A fitted model's guesses for materials that may not exist.

1. trigonal SrCaPt2Zn2 (space group P-3m1): ML-r2SCAN RMS Fermi velocity 7.68 ×10⁵ m/s
2. Pd2In5 (space group C2/m): ML-r2SCAN RMS Fermi velocity 9.1 ×10⁵ m/s
3. monoclinic Mg3Pd2In4 (space group C2/m): ML-r2SCAN RMS Fermi velocity 9.1 ×10⁵ m/s
4. Ti2Co5B4 (space group Fmmm): ML-r2SCAN RMS Fermi velocity 2.62 ×10⁵ m/s